Estimates, from a fitted model

Each compound, then its ML-estimated Young modulus [GPa]
CoW is 304
Eu₈Ge₄I₉O₇ is 45.0
InCo₃O is 180
MoLa2 is 47.7
V₂PbC is 151
Mg₂Si₀.₉P₀.₁ is 106
Nd₀.₄₉Tb₀.₅₁ is 46.6
Ta₀.₇₇Zr₀.₂₃C is 494
Cu₂B₀.₁Zn₀.₉Se₃ is 57
Nb3Co0.2Rh0.8 (Pm-3n) is 251
Ce5Mg5Al12Co4Si6 is 146
monoclinic BaRh₂O₄ (P2₁/c) is 106
Gd₀.₉Ho₀.₁ is 56
Co(BrO3)2 is 39.3
O4AlN3 is 30.1
Ta₀.₀₉Nb₀.₉₁C is 482
Y6CdAl7Fe2Ge4 is 139
Rb₃NbO₄ is 29.3
YbRuC₂ is 184
TiSbRh is 155
Hf₀.₃₉V₀.₆₁B₂ is 554
Cr6InSiC4 is 264
Mn₃CoN is 229
Ga2Ba3O5Cl2 is 77